Estimated by a model fitted to DFT

We ran ML-estimated r2SCAN+rVV10 on Hf(0001) on WO2(111) (tugarinovite structure) (remark: this method has passed no lab check, and failed one on pairs that react) and found that its W_sep is 3.45 J/m^2.

When Fddd TiSi2(010) on P4/nmm LaOF(100) is calculated with ML-estimated r2SCAN+rVV10 (remark: this method failed a lab check: work of separation), the W_sep is 1.03 J/m^2.

When Nb(110) on TaN(10−10) (tungsten carbide structure) is calculated with ML-estimated r2SCAN+rVV10 (remark: this method has passed no lab check, and failed one on pairs that react), the W_sep is 3.84 J/m^2.

We ran ML-estimated r2SCAN+rVV10 on a LiC(011)/GaGeTe(0001) stack and found that its W_sep is 0.3 J/m^2.

We ran ML-estimated r2SCAN+rVV10 on a fcc Co(100)/Ta2C(0001) stack and found that its W_sep is 5.29 J/m^2.

When a V6Si5(110)/CoGa3(100) stack is calculated with ML-estimated r2SCAN+rVV10, the W_sep is 2.88 J/m^2.

When a FePt(101)/V3B2(110) stack is calculated with ML-estimated r2SCAN+rVV10, the W_sep is 4.82 J/m^2.

When a MgAu(111)/GaAs(110) stack is calculated with ML-estimated r2SCAN+rVV10 (remark: this method failed a lab check: work of separation), the W_sep is 1.12 J/m^2.

We ran ML-estimated r2SCAN+rVV10 on a Zr(0001)/BaPbO3(001) stack (remark: this method failed a lab check: work of separation) and found that its W_sep is 5.7 J/m^2.

When an Ag(110)/Pb3O4(110) stack is calculated with ML-estimated r2SCAN+rVV10 (remark: this method failed a lab check: work of separation), the W_sep is 0.89 J/m^2.

When a Pt3Te4(0001)/cubic TaN(100) stack is calculated with ML-estimated r2SCAN+rVV10, the W_sep is 1.21 J/m^2.

When a TlAgTe(100)/AgLaOS(001) stack is calculated with ML-estimated r2SCAN+rVV10, the W_sep is 1.12 J/m^2.